{"formula": "ML PbI2/Mg(0001) interface", "xc": "ML-r2SCAN+rVV10", "unrelaxed work of separation W_sep [J/m²]": 0.2}
{"formula": "ML MoS2/VN(100) interface", "xc": "ML-r2SCAN+rVV10", "unrelaxed work of separation W_sep [J/m²]": 0.7}
{"formula": "monolayer GaS on Ag(100)", "xc": "ML-r2SCAN+rVV10", "unrelaxed work of separation W_sep [J/m²]": 0.5}
{"formula": "monolayer WS2 on Sb(01-12)", "xc": "ML-r2SCAN+rVV10", "unrelaxed work of separation W_sep [J/m²]": 0.3}
{"formula": "monolayer HfS2 on Co(0001)", "xc": "ML-r2SCAN+rVV10", "unrelaxed work of separation W_sep [J/m²]": 1.2}
{"formula": "monolayer WSi2N4 on Sb(01-12)", "xc": "ML-r2SCAN+rVV10", "unrelaxed work of separation W_sep [J/m²]": 0.3}
{"formula": "ML ZrS2/As(0001) interface", "xc": "ML-r2SCAN+rVV10", "unrelaxed work of separation W_sep [J/m²]": 0.3}
{"formula": "ML SnSe/ZrTe2 interface", "xc": "ML-r2SCAN+rVV10", "unrelaxed work of separation W_sep [J/m²]": 0.3}
{"formula": "monolayer h-BN on Sn(100)", "xc": "ML-r2SCAN+rVV10", "unrelaxed work of separation W_sep [J/m²]": 0.3}
{"formula": "ML Bi2Se3/Pd(110) interface", "xc": "ML-r2SCAN+rVV10", "unrelaxed work of separation W_sep [J/m²]": 2.3}
{"formula": "monolayer MoS2 on AuAl2(111)", "xc": "ML-r2SCAN+rVV10", "unrelaxed work of separation W_sep [J/m²]": 0.7}
{"formula": "monolayer WSSe (S side down) on HfTe2", "xc": "ML-r2SCAN+rVV10", "unrelaxed work of separation W_sep [J/m²]": 0.3}
{"formula": "monolayer MoSSe (S side down) on Ti(11-20)", "xc": "ML-r2SCAN+rVV10", "unrelaxed work of separation W_sep [J/m²]": 5.0}
{"formula": "monolayer ZrSe2 on MoSi2(110)", "xc": "ML-r2SCAN+rVV10", "unrelaxed work of separation W_sep [J/m²]": 0.9}
{"formula": "ML BiOCl/AuAl2(111) interface", "xc": "ML-r2SCAN+rVV10", "unrelaxed work of separation W_sep [J/m²]": 0.4}
{"formula": "ML PtS2/Y(0001) interface", "xc": "ML-r2SCAN+rVV10", "unrelaxed work of separation W_sep [J/m²]": 4.6}
{"formula": "ML SnSe2/Sb(01-12) interface", "xc": "ML-r2SCAN+rVV10", "unrelaxed work of separation W_sep [J/m²]": 0.4}
{"formula": "monolayer h-BN on In(001)", "xc": "ML-r2SCAN+rVV10", "unrelaxed work of separation W_sep [J/m²]": 0.3}
{"formula": "ML phosphorene/Pd(110) interface", "xc": "ML-r2SCAN+rVV10", "unrelaxed work of separation W_sep [J/m²]": 3.3}
{"formula": "monolayer WSSe (Se side down) on NbSe2", "xc": "ML-r2SCAN+rVV10", "unrelaxed work of separation W_sep [J/m²]": 0.3}
{"formula": "ML MoS2/V(110) interface", "xc": "ML-r2SCAN+rVV10", "unrelaxed work of separation W_sep [J/m²]": 2.6}
{"formula": "ML Sb2Te3/Pb(100) interface", "xc": "ML-r2SCAN+rVV10", "unrelaxed work of separation W_sep [J/m²]": 0.4}
{"formula": "ML GaSe/Cr(110) interface", "xc": "ML-r2SCAN+rVV10", "unrelaxed work of separation W_sep [J/m²]": 1.4}
{"formula": "ML BiOI/Mg(10-10) interface", "xc": "ML-r2SCAN+rVV10", "unrelaxed work of separation W_sep [J/m²]": 0.3}